ML-r2SCAN+rVV10 gives Na2Cu(SeO3)2 (C2/m) an electron effective mass of 16.9 mₑ. ML-r2SCAN+U predicts that SnMnF6 (C2/m) has an electron effective mass of 0.63 mₑ. ML-r2SCAN+rVV10 gives SrH2Cl4 (Fddd) an electron effective mass of 0.47 mₑ. ML-HSE06 with spin-orbit coupling where it matters, over all directions gives K3TlPu2Se6 (C2/m) (carriers: both) an electron effective mass of 9.5 mₑ. ML-r2SCAN+rVV10 predicts that Rb2H2Po (C2/c) has an electron effective mass of 0.49 mₑ. ML-r2SCAN+rVV10 gives C9H12Cl2CuN4O3 (P-1) an electron effective mass of 22.4 mₑ. ML-r²SCAN gives BaLaCaTaO6 (F-43m) an electron effective mass of 0.97 mₑ. ML-r2SCAN+rVV10, without spin-orbit coupling, over all directions predicts that NbGeAsSe6 (P-1) has an electron effective mass of 0.75 mₑ. ML-r²SCAN gives Cs2Ca3(WO4)4 (P21/c) an electron effective mass of 6.2 mₑ. ML-r2SCAN+U+rVV10 predicts that FrMnCl3 (P63/mmc) has an electron effective mass of 4.7 mₑ. ML-r2SCAN+rVV10 predicts that RbTlSnBr4 (P1) has an electron effective mass of 0.62 mₑ. ML-r²SCAN gives MgCu2O3 (Pmmn) an electron effective mass of 3.7 mₑ. ML-r2SCAN+rVV10 gives RbAgMgTe2 (Cmme) an electron effective mass of 0.34 mₑ. ML-r2SCAN+rVV10 gives Cs2MnS2 (Pmmn) an electron effective mass of 0.84 mₑ. ML-r2SCAN+rVV10 predicts that CsScMnSe3 (C2/m) has an electron effective mass of 1.33 mₑ. ML-r2SCAN+U+rVV10 predicts that Rb3MnCl5 (I4/mcm) has an electron effective mass of 13.2 mₑ.